Surrogate-model predictions

Calculations on Fd-3m TiW(110) [bcc (110)] on I4/mcm W5Si3(100) with ML-predicted r2SCAN+rVV10 yield a separation work of 3.42 J m⁻².

Calculations on Si(110) covered by LiGa(111) with ML-predicted r2SCAN+rVV10 (remark: this method failed a lab check: work of separation) yield a separation work of 1.75 J m⁻².

Calculations on Be(0001) bonded to Pt-ended PtCoO2(0001) with ML-predicted r2SCAN+rVV10 (remark: this method has passed no lab check, and failed one on pairs that react) yield an ideal work of separation (W_sep) of 6.18 J m⁻².

Calculations on Ir(111) on MgO(110) (rock salt structure) with ML-predicted r2SCAN+rVV10 (remark: this method failed a lab check: a work of adhesion's change between two substrates) yield an ideal work of separation (W_sep) of 2.16 J m⁻².

Calculations on YIr2(110) covered by Ti9Se2(010) with ML-predicted r2SCAN+rVV10 yield a separation work of 3.58 J m⁻².

With ML-predicted r2SCAN+rVV10, we obtain for RuGe(100) covered by Co2AlSi2(11-20) (remark: this method failed a lab check: work of separation) a separation work of 3.02 J m⁻².

Calculations on PdSi(011) covered by MoP(10-11) with ML-predicted r2SCAN+rVV10 yield a separation work of 2.8 J m⁻².

Calculations on Cd(0001) bonded to VN(110) with ML-predicted r2SCAN+rVV10 (remark: this method has passed no lab check, and failed one on pairs that react) yield an ideal work of separation (W_sep) of 1.54 J m⁻².